Machine-learning estimates, not calculations

hexagonal La2O3 (P-3m1), carbon replacing oxygen paired with tantalum replacing lanthanum | estimated HSE (remark: shallow levels aren't counted) | trap level Et − Ev (2+/1+) 2.98 eV